Machine-learning estimates, not calculations

Within ML-r2SCAN+rVV10, a Nb3Pt(100) (Pm-3n)/C(100) (Fd-3m) stack (remark: this method failed a lab check: work of separation) is found to have an ideal work of separation (W_sep) of 5.19 J/m².
a NbTe4(110) (P4/mcc)/CdF2(110) (Fm-3m) stack was studied in ML-r2SCAN+rVV10 (remark: this method failed a lab check: work of separation), where its ideal work of separation (W_sep) equals 0.45 J/m².